Rough figures, taken from calculations and perturbed at random

At the approximate HSE06 level, the C vacancy adjacent to a vacancy left by a missing C atom in 4H-SiC in P63mc shows a pair binding energy at total charge +2 of 1.66 eV.
According to approximate HSE06, an extra O atom between lattice sites adjacent to a single Nb atom replacing Hf in m-HfO2 (remark: the host may rearrange around Nb_Hf–O_i(-3)) has a -2/-3 level below the conduction band minimum of 1.25 eV.
At the approximate HSE06 level, C on N's site next to C on N's site in alpha-GaN (remark: C_N–C_N(+4) may not be converged; the host may rearrange around C_N–C_N(+4); the host may rearrange around C_N(+3)) shows a defect-pair binding energy for C_N(+1) + C_N(+3) → C_N–C_N(+4) of 3.11 eV.
According to approximate HSE06, a complex of an indium atom occupying a silicon site and a Si_i interstitial in Si-I (remark: at or just beyond a band edge in HSE06) has a ε(0/-1) − E_V of 1.41 eV.
According to approximate HSE06, a nearest-neighbor pair of interstitial H and Ti in place of one Hf atom in HfZrO4 in Pc (an ordered alloy) has a ε(+2/+1) − E_V of 0.43 eV.
At the approximate HSE06 level, the C_N-V_N pair in c-BN (remark: C_N–v_N can rearrange into a lower defect; v_N can rearrange into a lower defect) shows a binding energy (attraction positive) for C_N(-1) + v_N(-1) → C_N–v_N(-2) of -0.48 eV.
According to approximate HSE06, substitutional Mg on the Al sublattice next to Mg in place of one Al atom in θ-Al2O3 has a ε(-1/-2) − E_V of 0.9 eV.